Task: estimate the ML-r²SCAN result for hexagonal Na6 P4 W1 (space group No. 186).
Answer: mean lattice thermal conductivity with one isotope of each element at 300 K by the Boltzmann equation in r2SCAN 1.87 W/(m K)

Q: What does ML-r2SCAN+rVV10 give for Re(0001) on BeO(10−10) (wurtzite structure) (remark: this method failed a lab check)?
A: The work of separation is 0.88 J/m².

Q: What does ML-r²SCAN give for a (100)-oriented surface of tetragonal Cu1 Hf4 Rh1 (space group No. 123)?
A: The work function is 3.57 eV.

Q: What does ML-r²SCAN give for tetragonal O2 Sm1 Te1 Y1 (space group No. 139) (remark: without LO-TO splitting)?
A: The highest zone-center phonon is 544 cm⁻¹.